Properties predicted by machine learning:

Formula; Theory; Remark; Conduction band offset of the second layer with respect to the first layer [eV]
β-Al0.75In0.5Ga0.75O3/β-Al1.25In0.25Ga0.5O3 on β-Ga2O3(010); an ML model of a dielectric-dependent hybrid with spin–orbit coupling; this method failed a lab check; 0.80
interface of β-Al1.5In0.25Ga0.25O3 with β-AlGaO3, pseudomorphic on β-AlGaO3(−201); an ML model of a dielectric-dependent hybrid with spin–orbit coupling; this method failed a lab check; -0.12
interface of PbHf0.5Ge0.5O3 with KTa0.75Nb0.25O3, pseudomorphic on SrZr0.5Sn0.5O3(001); an ML model of a dielectric-dependent hybrid with spin–orbit coupling; this method failed a lab check; -0.65
interface of NaSbO3 with PbSn0.25Ti0.75O3, pseudomorphic on CaTiO3(001); an ML model of a dielectric-dependent hybrid with spin–orbit coupling; this method failed a lab check; 0.65